{"compound": "tetragonal Cl6InNpTl", "space_group": "No. 102", "method": "ML-DFT-HSE06", "ε_inf": 3.49}